Estimated by a model fitted to DFT

## wurtzite AlN, complex formed by a Fe atom occupying an Al lattice site and a Sn atom occupying an Al lattice site
ML-HSE results
binding energy (positive if they attract) (Fe_Al(-1) + Sn_Al(+1) → Fe_Al–Sn_Al(0)): 0.65 eV

## monoclinic Ga2O3, complex formed by an In atom occupying a Ga lattice site and a Cr interstitial defect
estimated HSE results
remark: shallow levels aren't counted
transition level above valence band (+2/+1): 2.72 eV